Estimates, from a fitted model

One useful number: Sr2VCdO6 has an ML-estimated Debye temperature of 284 kelvins.
One useful number: Nb20.4Ru5.7Sn1.95Ge1.95 (space group P4_2/mnm) has an ML-estimated Debye temperature of 459 kelvins.
One useful number: LiEuSnS3 has an ML-estimated Debye temperature of 277 kelvins.
One useful number: Li2HfH6 has an ML-estimated Debye temperature of 435 kelvins.
One useful number: Li3Zn2NbO6 has an ML-estimated Debye temperature of 525 kelvins.